ML estimates for materials that may not exist:

Crystal & Space group & System & Theory & Remark & ε(+/0) − E$_{v}$ [eV] \\
\hline
Ba$_{2}$SiO$_{4}$ & Pnma & Eu on the Ba site & ML-HSE06 & further charges may be stable & 2.64 \\
PaHBr$_{6}$ & P$\bar{1}$ & interstitial Br & ML-HSE06 & further charges may be stable & 1.40 \\
Ti$_{2}$RhIrAs$_{2}$ & Pm & Te on the As site & ML-HSE06 & further charges may be stable & 1.68 \\
Ca$_{9}$In$_{2}$Ga$_{4}$N$_{12}$ & R$\bar{3}$m & In-on-Ca antisite & ML-r2SCAN with HSE06 band edges & further charges may be stable & 1.99 \\
Ba$_{3}$TeO$_{6}$ & P2$_{1}$/c & interstitial O & ML-r2SCAN with HSE06 band edges & further charges may be stable & 0.98 \\
Bi$_{2}$Cr$_{3}$O$_{12}$ & P2$_{1}$/c & H interstitial & ML-DD-RSH-CAM & further charges may be stable & 1.74 \\
Th$_{3}$Ni$_{3}$Bi$_{4}$ & I$\bar{4}$3d & As on the Ni site & ML-DD-RSH-CAM & further charges may be stable & 0.63 \\
CaMgBe$_{4}$P$_{4}$ & P$\bar{3}$m1 & P vacancy & ML-HSE06 & further charges may be stable & 1.26 \\
PtTiO$_{4}$ & I4$_{1}$md & O vacancy & ML-HSE06 & further charges may be stable & 1.10 \\
As$_{3}$BO$_{6}$ & R$\bar{3}$ & O vacancy & ML-HSE06 & further charges may be stable & 1.85 \\
ordered Cd$_{0.75}$Zn$_{0.25}$S & P$\bar{4}$3m & Pd on the Zn site & ML-r2SCAN with HSE06 band edges & further charges may be stable & 0.60 \\
Ca$_{2}$AuSb & Fm$\bar{3}$m & S on the Sb site & ML-DD-RSH-CAM & further charges may be stable & 0.24 \\
ZnS & R3m & Ga on Zn's site & ML-r2SCAN with HSE06 band edges & further charges may be stable & 3.27 \\
Y$_{2}$(CN$_{2}$)$_{3}$ & R$\bar{3}$c & Zr on the Y site & ML-r2SCAN with HSE06 band edges & further charges may be stable & 3.89 \\
Y$_{2}$O$_{3}$ & Ia$\bar{3}$ & Zr on the Y site & ML-PBE0 & further charges may be stable & 5.41 \\
TiO2 & P-3m1 & Ti vacancy & ML-HSE06 & further charges may be stable & 1.30 \\
C$_{26}$H$_{34}$Cl$_{4}$NOPPd & P1 & Se on the Cl site & ML-r2SCAN with HSE06 band edges & further charges may be stable & 0.82 \\
Mg13Ge2Pb2O20 & Pca21 & interstitial O & ML-r2SCAN with HSE06 band edges & further charges may be stable & 0.36 \\
ScNbO4 & P2/c & interstitial H & ML-r2SCAN with HSE06 band edges & further charges may be stable & 4.29 \\
ordered AgIn$_{0.5}$Ga$_{0.5}$O$_{2}$ & P$\bar{3}$m1 & In-on-Ag antisite & ML-r2SCAN with HSE06 band edges & further charges may be stable & 1.23 \\
CaPt$_{3}$O$_{6}$ & Cmmm & Cl on the O site & ML-DD-RSH-CAM & further charges may be stable & 0.77 \\
LaTaO4 & P21/c & W on Ta's site & ML-DD-RSH-CAM & further charges may be stable & 4.20 \\
Mg$_{3}$V$_{2}$O$_{8}$ & R$\bar{3}$m & F on the O site & ML-r2SCAN with HSE06 band edges & further charges may be stable & 2.92 \\
ZnSe & P3m1 & Cl on the Se site & ML-HSE06 & further charges may be stable & 2.40 \\
Ba$_{2}$CaTeO$_{6}$ & Fm$\bar{3}$m & Sn on the Te site & ML-HSE06 & further charges may be stable & 0.69 \\
Ca2ZnO3 & Cmc21 & Sm on Ca's site & ML-HSE06 & further charges may be stable; 4f levels left out & 4.00 \\
Ca$_{2}$GeAs$_{2}$ & P2$_{1}$/c & H interstitial & ML-r2SCAN+rVV10 with HSE06 band edges & further charges may be stable & 0.38 \\
MgTi$_{2}$O$_{2}$(PO$_{4}$)$_{2}$ & P2$_{1}$/c & Ni on the Mg site & ML-HSE06 & further charges may be stable & 1.30 \\
Ga$_{4}$GeO$_{8}$ & C2/m & Si on the Ga site & ML-r2SCAN with HSE06 band edges & further charges may be stable & 4.24 \\
Cd$_{3}$BeS$_{4}$ & I$\bar{4}$2m & interstitial Cd & ML-HSE06 & further charges may be stable & 2.45 \\
La$_{2}$Hf$_{2}$O$_{7}$ & Fd$\bar{3}$m & Nb on the Hf site & ML-r2SCAN with HSE06 band edges & further charges may be stable & 4.16 \\
Al$_{2}$O$_{3}$ & R$\bar{3}$c & Ti on the Al site & ML-r2SCAN with HSE06 band edges & further charges may be stable & 4.35 \\